# Learned estimates of DFT results for materials that may not exist

| Crystal | Symmetry | System | Theory | Median speed of heat-carrying phonons [km s⁻¹] |
|---|---|---|---|---|
| BiCoSeO6 | P-31c | at 300 K | ML-r²SCAN+U | 2.6 |